Within ML-r2SCAN+rVV10, GeHN5O3 [Cc] is found to have a hole effective mass of 11.3 m_e.

Within ML-r2SCAN+U+rVV10, triclinic BrCl7Mn3 [P1, #1] is found to have a hole effective mass of 6.3 m_e.

trigonal I6Mg2Ni [P-31m, #162] was studied in ML-r2SCAN+U+rVV10, where its hole effective mass equals 1.39 m_e.

Within ML-r²SCAN, orthorhombic Ho2Se6Sr3 [Pbam, #55] is found to have a hole effective mass of 0.75 m_e.

monoclinic As7Cd8O4PSr8 [C2/c, #15] was studied in ML-r2SCAN+rVV10, where its hole effective mass equals 0.46 m_e.

Within ML-r2SCAN+rVV10, C15H16BrAs3I4 [P-1] is found to have a hole effective mass of 4.2 m_e.

triclinic AsKO12P2Ti2 [P-1, #2] was studied in ML-r²SCAN, where its hole effective mass equals 6.9 m_e.

Ca2OCl2 [Pnnm] was studied in ML-r²SCAN, where its hole effective mass equals 5.5 m_e.